Task: estimate the ML-r²SCAN result for BeSr₂Si₂O₇ (C2/c, no. 15) (T = 300 K).
Answer: phononic part of the thermal conductivity 4 W/(m K)